Task: estimate the ML-r2SCAN result for an isolated W solute atom in cubic Cr (Im-3m, No. 229).
Answer: solution energy relative to the elemental solute 0.78 eV

Task: estimate the ML-r2SCAN+rVV10 result for orthorhombic Ba2MgSe3 (Pnma, No. 62).
Answer: electron effective mass m* 0.49 m_0

Q: What does ML-r2SCAN give for an amorphous SiO2–HfO2 dielectric stack incorporating a layer of Sn–P–O with cation fractions of 75% Sn and 25% P (remark: a learned potential made the glass; this method failed a lab check; the HfO2 is largely crystalline)?
A: The ΔVth is -0.159 V.

Q: What does ML-r2SCAN+U give for monoclinic Y2TiVO6 (P2_1/c, No. 14)?
A: The shear modulus is 88 GPa.

Task: estimate the ML-r2SCAN result for orthorhombic Ce2Pd3Ge5 (Ibam, No. 72).
Answer: B0 107 GPa

Q: What does ML-r2SCAN+rVV10 with HSE06 band edges give for a face-centered cubic Al(110)/monoclinic La2Si2O7(001) Schottky contact (remark: this method failed a lab check)?
A: The Schottky barrier to the conduction band is 2.39 eV.

Q: What does ML-r2SCAN give for the (2-11) surface of CsTlRe2O8 (P-1)?
A: The γ_surf is 0.13 J/m^2.

Task: estimate the ML-r2SCAN+rVV10 with HSE06 band edges result for rutile-type SnO2(110) covered by Ni(001).
Answer: Schottky barrier to the conduction band -0.09 eV

Task: estimate the ML-r2SCAN+U result for cubic Ba2NiRhO6 (211) (Fm-3m, No. 225) (from the bulk band edges).
Answer: IP 5.53 eV

Q: What does ML-r2SCAN give for a film of largely disordered Al3Ru on a-Al2O3 (remark: a learned potential made the glass)?
A: The unrelaxed W_sep is 2.16 J/m^2.

Task: estimate the ML-r2SCAN with HSE06 band edges result for P on the Li site (P_Li) in monoclinic LiTlP2O7 (P2_1, No. 4) (in the growth limit that most favours this defect) (remark: further charges may be stable).
Answer: formation energy with the Fermi level at midgap 2.39 eV

Q: What does ML-r2SCAN+rVV10 give for glassy Si0.88Mg0.12O1.88 (remark: a learned potential made the glass)?
A: The modulus of elasticity in tension is 71 GPa.

Q: What does ML-HSE06 give for C on the S site (C_S) in tetragonal Ag2BeSiS4 (I-4, No. 82) (remark: further charges may be stable)?
A: The acceptor ionization energy (0/1-) is 1.03 eV.

Task: estimate the ML-r2SCAN result for Ca3RuInP4 (Cmc21).
Answer: ΔEf -0.92 eV/atom

Task: estimate the ML-r2SCAN result for cubic BaNbSb2 (Fm-3m, No. 225).
Answer: bare plasma frequency ωpl 3.39 eV

Task: estimate the ML-r2SCAN result for the (10-1) surface of Ba5YO6 (C2/m).
Answer: electron work function 2.53 eV